Surrogate-model predictions.

We ran an ML model of a dielectric-dependent hybrid+SOC on β-In0.5Ga1.5O3/β-Al0.75In0.5Ga0.75O3 on β-Ga2O3(010) (remark: this method failed a lab check) and found that its electron barrier from the first layer into the second is 0.47 eV. When non-crystalline Mg0.66Hf0.34O1.34 is calculated with ML-r²SCAN+rVV10 (remark: a learned potential made the glass), the Young's modulus is 136 GPa. We ran ML-r²SCAN, quasi-harmonic to first order on Fe3AlBr (Pm-3m) and found that its mean linear thermal expansion at 300 K by r2SCAN is 17.3 10⁻⁶/K. We ran ML-r²SCAN+rVV10 with HSE06 band edges on a LaOF (101) [P4/nmm]/Ca5P3O12F (11-20) [P63/m] junction and found that its valence offset (film less substrate) is 0.95 eV. We ran ML-r2SCAN on a PdTe/ZnS (001) Schottky contact and found that its interface energy is 0.89 J/m². We ran ML-r²SCAN+rVV10 on non-crystalline Y0.52Ba0.48O1.26 (remark: a learned potential made the glass) and found that its Young's modulus is 59 GPa. When non-crystalline W0.49Al0.3La0.21O2.23 is calculated with ML-r2SCAN (remark: a learned potential made the glass), the static dielectric constant is 11.0. When Ni2Ga3 on InAlAs2(110) is calculated with ML-r2SCAN, the interface energy is 1.07 J/m². We ran ML-r²SCAN+rVV10 on an InSr2SbN4(010) slab (Pc, monoclinic) and found that its surface energy is 1.08 J/m². When Cd4MgTe5 (I-4m2, tetragonal) is calculated with an ML model of an optimally tuned hybrid with spin-orbit coupling, the predicted band gap is 2.00 eV. When Ge0.90625Sn0.09375/MgS0.8125Se0.1875 on GaAs0.625P0.375(001) is calculated with ML-HSE06+SOC (remark: this method failed a lab check), the hole barrier from the first layer into the second is 2.54 eV. When Ag4ZrSr5 (P4mm, tetragonal) is calculated with ML-r2SCAN, the bulk modulus is 29.2 GPa. When non-crystalline S0.86Sb0.11Si0.03 is calculated with ML-HSE06 (remark: a learned potential made the glass), the predicted gap without tail states is 2.58 eV. When Mg migration by the vacancy mechanism in MgB9O (R-3m) (charge: 2, path: the easiest) is calculated with ML-r²SCAN on a learned potential's paths, the migration barrier is 1.06 eV. We ran ML-r2SCAN on an In2CuCoSe4(110) slab (I-4, tetragonal) and found that its surface energy is 0.50 J/m². When a Sc2AlC2(01-15) slab (R-3m, rhombohedral) is calculated with ML-RPBE, the adsorption energy of H by RPBE is -1.05 eV. When an erbium orthoborate(10-14) slab (R-3c, rhombohedral) (from the bulk band edges) is calculated with ML-HSE06 (remark: 4f levels left out), the ionization potential is 7.90 eV. When a neutral missing Hg atom in HgMgS2 (P3m1, trigonal) (Hg-rich) is calculated with ML-r2SCAN, the defect formation energy is 2.51 eV. We ran ML-r²SCAN+rVV10 on H17PdC11N7O3 (P-1, triclinic) and found that its hole mass is 6.3 m_e. When Nb6LaTe6As2P3 (Cm, monoclinic) is calculated with ML-r²SCAN, quasi-harmonic to first order, the mean linear thermal expansion at 300 K by r2SCAN is 10.7 10⁻⁶/K. We ran ML-r²SCAN with HSE06 band edges on a VAu2/InGaP2 (001) Schottky contact (remark: this method failed a lab check) and found that its electron barrier is 0.91 eV. We ran ML-PBEsol+SOC on MoCdN2 (P63mc, hexagonal) and found that its resistivity at 300 K is 30.3 μΩ cm. When FePt on BeTe(110) is calculated with ML-r²SCAN with HSE06 band edges (remark: this method failed a lab check), the electron barrier is 1.78 eV. We ran ML-r2SCAN on a dilute Ir impurity in vanadium (Im-3m, cubic) and found that its heat of solution from its element is -2.18 eV. We ran ML-r²SCAN+rVV10 with HSE06 band edges on the Ti (0001) [P63/mmc]/CaGa2As2 (11-20) [R-3m] contact (remark: this method failed a lab check) and found that its electron barrier is 0.62 eV. When a substitutional Co impurity at the Sr site in SrK2P4O12 (I-4, tetragonal) is calculated with ML-HSE06 (remark: further charges may be stable), the transition level above valence band (0/-1) is 5.26 eV. When I41/amd YSi2(001) on P21/c TaON(11-1) is calculated with ML-r²SCAN+rVV10 (remark: this method failed a lab check), the work of separation is 1.33 J/m². When the (221) surface of YNb2AlN (Cmcm) is calculated with ML-r2SCAN, the surface energy is 1.84 J/m². When Ta2Si on H-terminated diamond(001) is calculated with ML-r2SCAN, the interface energy is 2.82 J/m². We ran ML-r2SCAN on InFeP4 (P21/c, monoclinic) and found that its energy of formation is -0.21 eV per atom. We ran ML-r2SCAN on Sr2HgIn3 (P3m1) and found that its predicted band gap is 0.00 eV. When amorphous Sc59La32Zn9 oxide is calculated with ML-r²SCAN with HSE06's shift (remark: a learned potential made the glass; this method failed a lab check), the predicted Tauc gap is 5.18 eV.